- Li<sub>2</sub>PdO<sub>2</sub> (space group #71), H<sub>i</sub> center: ML-r2SCAN with HSE06 band edges (remark: further charges may be stable) (0/+1) thermodynamic transition level above the valence band edge 2.0 eV
- film of Ba<sub>2</sub>HfS<sub>4</sub>(001) on SrO(100): ML-r2SCAN+rVV10 (remark: this method failed a lab check) work of separation 0.5 J/m^2
- Os<sub>3</sub>Sr/HfO<sub>2</sub> stack, with 4.5 interfacial O atoms per nm²: ML-r2SCAN (remark: a learned potential made the glass) work of separation W<sub>sep</sub> without relaxation 2.6 J/m^2
- junction between Al<sub>0.1875</sub>Ga<sub>0.8125</sub>As<sub>0.75</sub>P<sub>0.25</sub> and Hg<sub>0.3125</sub>Mg<sub>0.6875</sub>S<sub>0.5</sub>Se<sub>0.5</sub> grown on In<sub>0.25</sub>Al<sub>0.75</sub>P(001): ML-HSE06 + spin-orbit coupling (remark: this method failed a lab check) hole barrier from Al<sub>0.1875</sub>Ga<sub>0.8125</sub>As<sub>0.75</sub>P<sub>0.25</sub> into Hg<sub>0.3125</sub>Mg<sub>0.6875</sub>S<sub>0.5</sub>Se<sub>0.5</sub> 1.0 eV